Wherever a method is named below, the value is a machine-learned estimate of what it would give, not a calculation or measurement. Some random noise has been added.

Within the surrogate r2SCAN approximation, the work of separation for the Rh(001)/rhombohedral trifluoride-type AlF3(10-10) interface after the addition of 5.0e14 atoms/cm² of Zr (remark: not checked against measurements) takes the value 0.9 J/m2.
Density functional theory with surrogate r2SCAN puts the relaxed separation energy per unit area for Mo-ended Mo3Si(001) (A15 structure) coated with Ag(111), with 4.2 atoms/nm² of C at the boundary (remark: not checked against measurements) at 1.6 J/m2.
For reference, the surrogate r2SCAN+rVV10 relaxed adhesion energy (work per area to split the interface, minimized over which surface keeps the impurity) for an interface holding an amount of C equivalent to 0.60 ML between Sn(100) and TiSi2(001) (C49 structure) (remark: this method has passed no lab check, and failed one on pairs that react) is about 0.9 J/m².
Applied to baddeleyite-type HfO2(001) coated with Ag(111), with 5.7e14 S atoms per square centimetre at the boundary (remark: this method failed a lab check: a work of adhesion's change between two substrates), surrogate r2SCAN+rVV10 gives the relaxed separation work as 0.3 J/m².
Applied to TiN(001) in contact with rutile-type TiO2(100) across an interface containing 1.4e15 atoms/cm² of H (remark: this method failed a lab check: a work of adhesion's change between two substrates), surrogate r2SCAN+rVV10 gives the relaxed adhesion energy (work per area to split the interface, minimized over which surface keeps the impurity) as about 0.4 J/m2.
[surrogate r2SCAN+rVV10] The relaxed work of adhesion for the Al3Sc(111)/B-ended HfB2(0001) (aluminium diboride structure) stack with Cl at 11.8 atoms per nm² between the layers (remark: this method has passed no lab check, and failed one on pairs that react) is 0.9 J/m2.
Estimated separation energy per unit area (after relaxation, impurity kept on the side that minimizes the energy) for anti-rutile-type Ti2N(111) coated with Nb(110), with H at an areal density of 7.8 nm^-2 at the boundary (remark: this method has passed no lab check, and failed one on pairs that react) (surrogate r2SCAN+rVV10): 3.1 J/m².
In this work, the work of separation for Cu(111) on Ta-ended Ta2N(0001) (ε-Fe2N structure) with 8.3 atoms of N per square nanometre where the two meet (remark: not checked against measurements) at the surrogate r2SCAN level is about 1.88 J/m2.
As for a film of La(001) on Hf-ended orthorhombic perovskite-type SrHfO3(101) with 4.5e14 atoms/cm² of O at the interface (remark: this method failed a lab check: a work of adhesion's change between two substrates), the relaxed work of adhesion with surrogate r2SCAN+rVV10 comes out at 1.93 J/m2.
Note on Cu3Au(111) bonded to Al-ended Ti2AlN(0001) (211 MAX structure) with 7.0 atoms/nm² of Al in between (remark: not checked against measurements): relaxed work of separation (cost per unit area of detaching the film, with the impurity on the more favourable face) with surrogate r2SCAN is 1.8 J/m².
The work of separation after relaxation that surrogate r2SCAN+rVV10 assigns to the Pt(001)-on-scheelite-type SrMoO4(112) interface carrying C at an areal density of 12.1 nm^-2 (remark: this method failed a lab check: a work of adhesion's change between two substrates) is 0.6 J/m².
For an interface holding 12.5 atoms/nm² of F between Ru(0001) and Zr-ended orthorhombic perovskite-type CaZrO3(010) (remark: not checked against measurements), the work of separation (relaxed separated slabs minus the joined interface, per unit area, with the impurity on its preferred side) at the surrogate r2SCAN level of theory is 1.3 J/m2.
System: Ta-ended ε-Fe2N-type Ta2N(10-11) covered first with 1.3e15 N atoms per square centimetre and then with Sb(0001) (remark: this method has passed no lab check, and failed one on pairs that react); functional: surrogate r2SCAN+rVV10; relaxed interfacial work of separation: 0.3 J/m².
Entry for an overlayer of Ru(0001) on baddeleyite-type HfO2(-111) with B at an areal density of 6.9 nm^-2 at the buried interface (remark: not checked against measurements): surrogate r2SCAN work of separation (relaxed separated slabs minus the joined interface, per unit area, with the impurity on its preferred side) = 1.4 J/m².
